Machine-learning estimates, not calculations

The 1NN complex of the O monovacancy with one Mn atom in an interstitial position in polar orthorhombic HfO2 was studied in estimated HSE06 (remark: shallow levels aren't counted), where its transition level above valence band (-2/-3) equals 5.43 eV.